Estimates, from a fitted model

For each compound: ML-estimated highest zone-center phonon frequency [cm-1]; ML-estimated polycrystalline bulk modulus [GPa]; ML-estimated shear modulus G [GPa]; ML-estimated thermal conductivity [W/(m K)]; ML-estimated ΔH_f [eV/atom]
Bi1.15Sb0.85Te3 150 38 19.3 1.24 -0.14
potassium rubidium fluoride K0.92Rb0.08F 220 31 15.8 3.40 -2.94
monoclinic Ca0.16Li1.84SO4 (#14) 1207 43 23.5 1.93 -2.19
rubidium aluminum hydride RbAlH4 1845 10 6.3 2.59 -0.29
ZrO3 971 140 68 6.9 -2.89
cesium gold sulfide CsAuS5 473 15 8.0 0.91 -0.38
silver sulfide AgS2 481 59 16.8 9.1 -0.09
CrIO4 831 66 40.7 2.64 -1.20
silver palladium chloride Ag2PdCl6 338 27 8.4 0.83 -0.58
RbNa2BN2 (I4/mmm) 1634 43 18.9 2.17 -0.64
neodymium manganese nickel oxide Nd2MnNiO6 642 170 74 2.83 -2.81
barium copper molybdenum oxide Ba2CuMoO6 798 110 56 2.31 -2.43
cesium neodymium fluoride Cs3NdF6 387 28 10.8 0.87 -3.49
LiSCN 2142 15 7.3 3.89 -0.39
intermetallic NbNi2 248 200 78 49.5 -0.23
InP0.63Sb0.37 313 60 28.6 7.6 -0.26
BiTeSe2F 293 35 14.5 0.66 -0.66
V2GeO5 837 160 71 5.8 -2.37
HTa(SiS3)3 1262 16 10.7 1.82 -0.76
Zr3SiC2 613 170 123 27.8 -1.01
intermetallic Ga0.95Sn0.05 207 60 24.8 38.3 -0.04
Sm0.9La0.1Fe3B4O12 1301 170 58 5.3 -2.48
Cd3O2Cl2 469 69 21.2 2.33 -1.37
BaMg2Mo2P6 461 77 49.2 2.86 -0.69